Output of a DFT surrogate for possibly hypothetical materials (not first-principles results):

compound & symmetry & functional & result \\
\hline
Y$_{6}$Mg$_{3}$Mn$_{3}$Cu$_{2}$Ni$_{2}$Au$_{2}$ & P$\bar{4}$2m, No. 111 & ML-r²SCAN & unscreened intraband plasma energy 2.8 eV \\
Sr$_{6}$Ag$_{5}$Cu & Cmmm, No. 65 & ML-r²SCAN & unscreened intraband plasma energy 5.1 eV \\
Y$_{6}$Au$_{2}$Zn & Immm, No. 71 & ML-r²SCAN & localised surface plasmon Q factor (−ε$_{1}$/ε$_{2}$) for 633 nm light 0.3 \\
SrP$_{2}$ & P2$_{1}$/c, No. 14 & ML-r2SCAN+rVV10 & C$_{44}$ 29 GPa \\